Machine-learning estimates, not calculations

P4/mmm FePt(101) on Pm-3n V3Si(110) was studied in ML-r²SCAN+rVV10, where its work of separation equals 4.37 J/m².